Machine-learning estimates, not calculations

ML-HSE06 gives a nearest-neighbor pair of a C interstitial and Ta in place of one Hf atom in monoclinic HfO2 (P21/c) a binding energy of the pair in charge state +1 of 0.36 eV. surrogate HSE06 gives substitutional Y on the Si site paired with Zn on the Si sublattice at nearest-neighbour distance in β-Si3N4 a binding energy for Y_Si(-1) + Zn_Si(-1) → Y_Si–Zn_Si(-2) of -0.05 eV. ML-HSE06 predicts that interstitial Fe with charge +3 in Ge (diamond-cubic) has a kinetic barrier to long-range diffusion of 0.68 eV. ML-estimated HSE06 gives the Na_i-Ni_i pair in bixbyite In2O3 (Ia-3) a binding energy (positive if they attract) (between neutral defects) of 0.13 eV.